ML estimates for known or invented materials (not first-principles results):

[ML-HSE06] LiMg2InTe4 (No. 121), Li antisite on the Mg site (LiMg) (remark: further charges may be stable): (0/−1) level relative to the valence band maximum = 0.40 eV
[ML-r2SCAN with HSE06 band edges] Ga2S3 (No. 44), N incorporated on the S sublattice (NS) (remark: further charges may be stable): (0/−1) level relative to the valence band maximum = 0.56 eV
[ML-HSE06] ZrSn7O16 (No. 71), Al incorporated on the Sn sublattice (AlSn) (remark: further charges may be stable): (0/−1) level relative to the valence band maximum = 0.62 eV
[ML-r2SCAN with HSE06 band edges] La2Si2O7 (C2/m), Mg on La's site (remark: further charges may be stable): (0/−1) level relative to the valence band maximum = 1.59 eV
[ML-HSE06] LaBiRb2O2S2 (No. 99), F incorporated on the O sublattice (FO) (remark: further charges may be stable): (0/−1) level relative to the valence band maximum = 2.27 eV
[ML-r2SCAN+rVV10 with HSE06 band edges] Mg2TeSe (No. 122), N incorporated on the Se sublattice (NSe) (remark: further charges may be stable): (0/−1) level relative to the valence band maximum = 0.59 eV
[ML-r2SCAN+rVV10 with HSE06 band edges] GeSe2 (No. 122), Ga incorporated on the Ge sublattice (GaGe) (remark: further charges may be stable): (0/−1) level relative to the valence band maximum = 0.40 eV
[ML-HSE06] Aurivillius-phase SrBi2Nb2O9 (No. 36), W incorporated on the Nb sublattice (WNb) (remark: further charges may be stable): (0/−1) level relative to the valence band maximum = 3.60 eV